Surrogate-model predictions

Fd-3m YNi2(100) on I4/mcm W5Si3(100) by ML-predicted r²SCAN+rVV10 => work of separation 3.1 J/m²
P6/mmm MgB2 (10-10)/Cmcm Pd3S (110) interface by ML-predicted r²SCAN+rVV10 => work of separation 3.8 J/m²
Cd(0001) on MoSi2(101) (molybdenum disilicide structure) by ML-predicted r²SCAN+rVV10 (remark: this method has passed no lab check, and failed one on pairs that react) => work of separation 1.5 J/m²
R-3m CuFeO2 (01-12)/P63/mmc LaSeF (10-10) interface by ML-predicted r²SCAN+rVV10 => work of separation 0.8 J/m²
I-42m Ag2ZnSnS4 (103)/Fd-3m Ge (110) interface by ML-predicted r²SCAN+rVV10 => work of separation 1.3 J/m²
Mg(0001) on Ni2Si(101) (Co2Si structure) by ML-predicted r²SCAN+rVV10 (remark: this method has passed no lab check, and failed one on pairs that react) => work of separation 2.5 J/m²
P63/mmc Be (0001)/I41/a BaWO4 (001) interface by ML-predicted r²SCAN+rVV10 (remark: this method failed a lab check: work of separation) => work of separation 0.5 J/m²
P63/mmc K3Sb(10-10) on P63/mmc GaS(0001) by ML-predicted r²SCAN+rVV10 => work of separation 0.3 J/m²